Approximate values from a learned model (not calculations)

1. Nb₃₃.₂O₃₄N₃₂.₇ glass: ML-r²SCAN+rVV10 (remark: a learned potential made the glass) formation energy relative to the pure elements -1.99 eV atom⁻¹
2. Al-La-Hf-O glass (cation ratio Al:La:Hf = 61:35:4): ML-r²SCAN+rVV10 (remark: a learned potential made the glass) formation energy relative to the pure elements -3.46 eV atom⁻¹
3. Sn₃₈.₆Al₁.₆O₂₀.₃N₃₉.₅ glass: ML-r²SCAN+rVV10 (remark: a learned potential made the glass) formation energy relative to the pure elements -0.65 eV atom⁻¹
4. Te-Sb-Se glass (33 at.% Sb and 7 at.% Se, balance Te): ML-r²SCAN+rVV10 (remark: a learned potential made the glass) formation energy relative to the pure elements 0.00 eV atom⁻¹
5. Te-Ge-P glass (42 at.% Ge and 5 at.% P, balance Te): ML-r²SCAN+rVV10 (remark: a learned potential made the glass) formation energy relative to the pure elements 0.08 eV atom⁻¹
6. amorphous Si30Se35Te35: ML-r²SCAN+rVV10 (remark: a learned potential made the glass) formation energy relative to the pure elements -0.18 eV atom⁻¹
7. N-Nb glass (41 at.% Nb, balance N, mass density 2.510 g cm⁻³): ML-r²SCAN+rVV10 (remark: a learned potential made the glass) formation energy relative to the pure elements -1.08 eV atom⁻¹
8. Al-Si-Mg-O glass (cation ratio Al:Si:Mg = 45:37:18): ML-r²SCAN+rVV10 (remark: a learned potential made the glass) formation energy relative to the pure elements -3.07 eV atom⁻¹
9. (Ti₀.₄₅Si₀.₃₃Ge₀.₂₂)O₂ glass: ML-r²SCAN+rVV10 (remark: a learned potential made the glass) formation energy relative to the pure elements -2.82 eV atom⁻¹
10. Co-P-Zr glass (18 at.% P and 8 at.% Zr, balance Co): ML-r²SCAN (remark: a learned potential made the glass) formation energy relative to the pure elements -0.20 eV atom⁻¹
11. S-Te-Ge glass (33 at.% Te and 24 at.% Ge, balance S): ML-r²SCAN+rVV10 (remark: a learned potential made the glass) formation energy relative to the pure elements -0.13 eV atom⁻¹
12. Nb-La-Si-O glass (cation ratio Nb:La:Si = 89:6:5): ML-r²SCAN+rVV10 (remark: a learned potential made the glass) formation energy relative to the pure elements -2.90 eV atom⁻¹
13. amorphous Si46Al22Ca18N14 oxynitride with 28% N: ML-r²SCAN+rVV10 (remark: a learned potential made the glass) formation energy relative to the pure elements -2.44 eV atom⁻¹
14. Hf₃₄Al₃O₄₄.₁N₁₈.₉ glass: ML-r²SCAN+rVV10 (remark: a learned potential made the glass) formation energy relative to the pure elements -3.06 eV atom⁻¹
15. As-P-Sb glass (35 at.% P and 14 at.% Sb, balance As): ML-r²SCAN+rVV10 (remark: a learned potential made the glass) formation energy relative to the pure elements 0.13 eV atom⁻¹
16. Se-Ge-As-Si glass (26 at.% Ge, 20 at.% As and 10 at.% Si, balance Se): ML-r²SCAN+rVV10 (remark: a learned potential made the glass) formation energy relative to the pure elements -0.14 eV atom⁻¹
17. amorphous Si30S70: ML-r²SCAN+rVV10 (remark: a learned potential made the glass) formation energy relative to the pure elements -0.58 eV atom⁻¹
18. amorphous W41Ti32Nb27 oxide: ML-r²SCAN+rVV10 (remark: a learned potential made the glass) formation energy relative to the pure elements -2.66 eV atom⁻¹
19. Mg₃₆.₈Si₉.₈O₄₇.₅N₅.₉ glass: ML-r²SCAN+rVV10 (remark: a learned potential made the glass) formation energy relative to the pure elements -2.72 eV atom⁻¹
20. Al₂₈.₇Hf₇.₃La₆.₈O₃₆N₂₁.₂ glass: ML-r²SCAN+rVV10 (remark: a learned potential made the glass) formation energy relative to the pure elements -2.63 eV atom⁻¹
21. amorphous Hf56Y34Al10 oxide: ML-r²SCAN+rVV10 (remark: a learned potential made the glass) formation energy relative to the pure elements -3.75 eV atom⁻¹
22. Sn-Ga-Al-O glass (cation ratio Sn:Ga:Al = 64:19:17): ML-r²SCAN+rVV10 (remark: a learned potential made the glass) formation energy relative to the pure elements -2.00 eV atom⁻¹
23. amorphous Sn56P18As15Al11 oxide: ML-r²SCAN+rVV10 (remark: a learned potential made the glass) formation energy relative to the pure elements -1.96 eV atom⁻¹
24. C-H-Fe glass (38 at.% H and 24 at.% Fe, balance C, mass density 2.115 g cm⁻³): ML-r²SCAN+rVV10 (remark: a learned potential made the glass) formation energy relative to the pure elements 0.31 eV atom⁻¹
25. amorphous Ge40Si41Sb5Se14: ML-r²SCAN+rVV10 (remark: a learned potential made the glass) formation energy relative to the pure elements 0.09 eV atom⁻¹
26. amorphous As51Si27Sn13W9 oxide: ML-r²SCAN+rVV10 (remark: a learned potential made the glass) formation energy relative to the pure elements -2.00 eV atom⁻¹
27. (Sn₀.₇₅Zr₀.₂₅)O₂ glass: ML-r²SCAN+rVV10 (remark: a learned potential made the glass) formation energy relative to the pure elements -2.21 eV atom⁻¹
28. amorphous In65Ta22Ga13 oxide: ML-r²SCAN+rVV10 (remark: a learned potential made the glass) formation energy relative to the pure elements -2.17 eV atom⁻¹
29. SiC₀.₂₃₉N₀.₉₃₅ glass (mass density 2.861 g cm⁻³): ML-r²SCAN+rVV10 (remark: a learned potential made the glass) formation energy relative to the pure elements -0.73 eV atom⁻¹
30. Si₀.₆₄₉N₀.₃₅₁:H glass (6 at.% H, mass density 2.312 g cm⁻³): ML-r²SCAN+rVV10 (remark: a learned potential made the glass) formation energy relative to the pure elements -0.44 eV atom⁻¹
31. Si₂₀.₅B₆.₈Al₆.₅La₄.₂O₅₁.₅N₁₀.₅ glass: ML-r²SCAN+rVV10 (remark: a learned potential made the glass) formation energy relative to the pure elements -2.67 eV atom⁻¹
32. Fe-P-W-Si glass (27 at.% P, 11 at.% W and 10 at.% Si, balance Fe): ML-r²SCAN (remark: a learned potential made the glass) formation energy relative to the pure elements -0.10 eV atom⁻¹